formula  symmetry  theory  remark  result
Au2 Ca6 Mg1  Immm  ML-DFT (r2SCAN)  -  visible light transmission (VLT) through a 10 nm film 51.2 %
amorphous Zr$_{21.4}$La$_{7.3}$Hf$_{5.9}$O$_{65.5}$  -  ML-r²SCAN with HSE06's shift  a learned potential made the glass; this method failed a lab check  index of refraction at 633 nm 2.138